| Compound | Method | Remark | Energy of formation [eV per atom] |
|---|---|---|---|
| amorphous Ga62Hf20W18 oxide | ML-r²SCAN+rVV10 | a learned potential made the glass | -2.39 |
| amorphous Se52Zn42Mg6 oxide | ML-r²SCAN+rVV10 | a learned potential made the glass | -1.41 |
| a-Si0.73Ba0.27OxNy (N/(N+O) = 0.19) | ML-r²SCAN+rVV10 | a learned potential made the glass | -2.71 |
| Al23W77 metallic glass | ML-DFT-r2SCAN | a learned potential made the glass | 0.28 |
| a-Si0.59Al0.31Ta0.1O1.895 | ML-r²SCAN+rVV10 | a learned potential made the glass | -3.01 |
| a-Hf0.56Sc0.3Al0.14O1.78 | ML-r²SCAN+rVV10 | a learned potential made the glass | -3.69 |
| amorphous Sb6Bi81Se5S8 | ML-r²SCAN+rVV10 | a learned potential made the glass | -0.03 |
| a-Ti0.41Si0.34La0.25O1.875 | ML-r²SCAN+rVV10 | a learned potential made the glass | -3.34 |
| amorphous H23B20C30N27 at 2.721 g/cm³ | ML-r²SCAN+rVV10 | a learned potential made the glass | -0.16 |
| amorphous C64H14Si15O7 at 2.124 g/cm³ | ML-r²SCAN+rVV10 | a learned potential made the glass | 0.05 |
| B5Fe95 metallic glass | ML-DFT-r2SCAN | a learned potential made the glass | 0.11 |
| amorphous Ga64Zn36 oxide | ML-r²SCAN+rVV10 | a learned potential made the glass | -1.86 |